Estimated by a model fitted to DFT

Formula & Space group & Case & Functional & Remark & Result \\
\hline
4H-SiC & - & Sb_Si-Li_i complex & surrogate HSE06 & - & binding energy (positive if they attract) (Fermi level at the conduction band's bottom) 1.02 eV \\
InGaZnO4 & P2/m & Li_Zn substitutional defect as a nearest neighbour of Al occupying one In site, an ordered alloy & surrogate HSE06 & - & energy gain upon Al_In(0) + Li_Zn(0) → Al_In–Li_Zn(0) 0.11 eV \\
hafnon, HfSiO4 & - & In on Si's site next to P on Si's site & estimated HSE06 & shallow levels aren't counted & transition level above valence band (0/-2) 5.9 eV \\
MgO & Fm-3m & Ga migration by the interstitial mechanism, rock-salt, charge -1 & ML-estimated r2SCAN & - & diffusion barrier 0.78 eV \\
TaN & P-6m2 & tungsten hopping via vacancies, WC-type, on N's site, paired with a vacancy of N & ML-estimated r2SCAN & - & migration barrier 4.93 eV \\
bixbyite In2O3 & - & C_O-O_i pair & ML-predicted HSE06 & - & fixed-charge binding energy for C_O(+2) + O_i(0) → C_O–O_i(+2) 3.83 eV \\
hexagonal La2O3 & P-3m1 & Be_La-Zr_La pair & surrogate HSE06 & - & binding energy (Fermi level at mid-gap) 0.5 eV \\
2H-MoS2 & P63/mmc & C on S's site next to La on Mo's site & ML-estimated HSE06 & shallow levels aren't counted & transition level below conduction band (-1/-2) 0.15 eV \\
diamond cubic Si & - & interstitial chlorine next to interstitial vanadium & ML-HSE06 & - & pair binding energy (($\mathrm{Cl_{i}}$-$\mathrm{vanadium_{i}}$)[+] formed from $\mathrm{Cl_{i}}$[+] + $\mathrm{vanadium_{i}}$[0], positive if bound) 1.07 eV \\
LaAlO3 & - & N_i^+3, rhombohedral & surrogate r2SCAN & - & migration enthalpy 0.92 eV \\
β-Ga2O3 & - & calcium replacing a gallium atom paired with strontium replacing a gallium atom & estimated HSE06 & - & complex binding energy for total charge -1 0.24 eV \\
HfZrO4 & Pc & Ga on Zr's site next to Re on Hf's site, an ordered alloy & estimated HSE06 & - & pair binding energy at total charge -2 0.01 eV \\
quartz-type GeO2 & - & W_int in charge state +3 & surrogate HSE06 & - & hopping barrier for long-range diffusion 1.32 eV \\
SnO2 & - & interstitial Mo with charge +2, rutile & ML-estimated r2SCAN & - & kinetic barrier to long-range diffusion 1.12 eV \\
diamond-cubic Ge & Fd-3m & Au on Ge's site next to Cl on Ge's site & estimated HSE06 & - & binding energy (positive if they attract) (Au_Ge(-1) + Cl_Ge(+1) → Au_Ge–Cl_Ge(0)) 2.02 eV \\
α-quartz SiO2 & - & one O atom in an interstitial position and an extra Cu atom between lattice sites side by side & ML-estimated HSE06 & shallow levels aren't counted & transition level below conduction band (-1/-3) 0.1 eV \\
wurtzite GaN & - & C on N's site next to Y on Ga's site & surrogate HSE06 & - & binding energy (positive if they attract) (C_N(+3) + Y_Ga(0) + 2 h⁺ → C_N–Y_Ga(+5)) 0.85 eV \\
monoclinic HfO2 & P21/c & Y-on-Hf substitution paired with one Ni atom in an interstitial position at nearest-neighbour distance & estimated HSE06 & shallow levels aren't counted & location of ε(+1/0) above the valence band edge 2.49 eV \\
Sc2O3 & Ia-3 & Sc-site Be with an adjacent Sc vacancy in the -4 charge state, bixbyite & ML-HSE06 & - & long-range migration barrier 1.99 eV \\
wurtzite AlN & P63mc & complex of Mo on the Al site and Se at a N site & estimated HSE06 & shallow levels aren't counted & ε(+4/+3) − E_V 0.52 eV \\
diamond & - & vacancy-mediated As_C (V_C partner) in the +1 charge state & ML-r2SCAN & - & migration barrier 8.83 eV \\
TiO2 & P42/mnm & P migration by the interstitial mechanism, rutile, charge -1 & estimated HSE06 & - & migration barrier 1.22 eV \\
zinc-blende BAs & - & Re substituting for B and an interstitial H atom on neighbouring sites & surrogate HSE06 & - & complex binding energy, Re_B(+1) + H_i(0) → Re_B–H_i(+1) 1.56 eV \\
sapphire (Al2O3) & - & nearest-neighbor pair of Ta at an Al site and Fe at an Al site & estimated HSE06 & - & association energy for Fe_Al(-1) + Ta_Al(-1) → Fe_Al–Ta_Al(-2) 0.91 eV \\